Machine-learning estimates, not calculations

{"formula": "diamond (carbon)", "case": "Be_C-Be_C associate", "xc": "estimated DFT-HSE06", "binding energy (positive if they attract) (Fermi level at the valence band's top) [eV]": 4.24}
{"formula": "bixbyite indium oxide", "sg": "Ia-3, #206", "case": "Ag_In-Hf_In associate", "xc": "surrogate DFT-HSE06", "binding energy (positive if they attract) (Ag_In(-1) + Hf_In(+1) → Ag_In–Hf_In(0)) [eV]": 0.63}
{"formula": "monoclinic zirconia", "case": "Ba_Zr-Y_Zr associate", "xc": "surrogate DFT-HSE06", "binding energy (positive if they attract) (between neutral defects) [eV]": 0.66}